Neural-network predictions for possibly hypothetical materials:

[ML-r2SCAN meta-GGA] AgZnSbS₃ [#9], T/K = 300: isotope-pure lattice thermal conductivity (LTC) = 0.9 W m-1 K-1
[ML-r2SCAN meta-GGA] BeZnCd₇S₉ [#160]: isotropic average of the lattice thermal conductivity tensor at 300 K without isotopic disorder (phonon Boltzmann equation, r2SCAN meta-GGA) = 6 W m-1 K-1
[ML-r2SCAN meta-GGA] silver indium selenide [#122]: isotropic average of the lattice thermal conductivity tensor at 300 K without isotopic disorder (phonon Boltzmann equation, r2SCAN meta-GGA) = 0.8 W m-1 K-1
[ML-r2SCAN meta-GGA] HfBaCO [#186]: isotropic average of the lattice thermal conductivity tensor at 300 K without isotopic disorder (phonon Boltzmann equation, r2SCAN meta-GGA) = 8 W m-1 K-1
[ML-r2SCAN meta-GGA] AgHg₂BSe₄ [#82], T/K = 300: isotope-pure lattice thermal conductivity (LTC) = 0.4 W m-1 K-1
[ML-r2SCAN meta-GGA] Al3Ga3Re2O16 [F23]: isotropic average of the lattice thermal conductivity tensor at 300 K without isotopic disorder (phonon Boltzmann equation, r2SCAN meta-GGA) = 5 W m-1 K-1
[ML-r2SCAN+rVV10] BaAu₂GeSe₄ [#20], temperature: 300: isotropic average of the lattice thermal conductivity tensor at 300 K without isotopic disorder (phonon Boltzmann equation, r2SCAN meta-GGA) = 0.8 W m-1 K-1
[ML-r2SCAN meta-GGA] half-Heusler ZrRhSb, temperature: 300: isotropic average of the lattice thermal conductivity tensor at 300 K without isotopic disorder (phonon Boltzmann equation, r2SCAN meta-GGA) = 21 W m-1 K-1
[ML-r2SCAN+rVV10] Cs₂PrI₅ [#62], T/K = 300: isotope-pure lattice thermal conductivity (LTC) = 0.32 W m-1 K-1
[ML-r2SCAN+rVV10] BaNaAuGeS₄ [#5], T/K = 300: isotope-pure lattice thermal conductivity (LTC) = 1.0 W m-1 K-1
[ML-r2SCAN meta-GGA] Sr2CaAlO4F [Fmmm]: isotropic average of the lattice thermal conductivity tensor at 300 K without isotopic disorder (phonon Boltzmann equation, r2SCAN meta-GGA) = 2.3 W m-1 K-1
[ML-r2SCAN meta-GGA] Ag3PTe4 [Pmn21], temperature: 300: isotropic average of the lattice thermal conductivity tensor at 300 K without isotopic disorder (phonon Boltzmann equation, r2SCAN meta-GGA) = 0.4 W m-1 K-1
[ML-r2SCAN meta-GGA] Zn₂Ge₂Sb₃P [#5]: isotropic average of the lattice thermal conductivity tensor at 300 K without isotopic disorder (phonon Boltzmann equation, r2SCAN meta-GGA) = 13 W m-1 K-1
[ML-r2SCAN meta-GGA] Fr₃AlP₂ [#161], T/K = 300: isotope-pure lattice thermal conductivity (LTC) = 0.4 W m-1 K-1
[ML-r2SCAN+rVV10] Mg₂GeTe₆S₁₄ [#63]: isotropic average of the lattice thermal conductivity tensor at 300 K without isotopic disorder (phonon Boltzmann equation, r2SCAN meta-GGA) = 1.0 W m-1 K-1
[ML-r2SCAN+rVV10] Cs₄HgCdSn₂ [#51], temperature: 300: isotropic average of the lattice thermal conductivity tensor at 300 K without isotopic disorder (phonon Boltzmann equation, r2SCAN meta-GGA) = 0.3 W m-1 K-1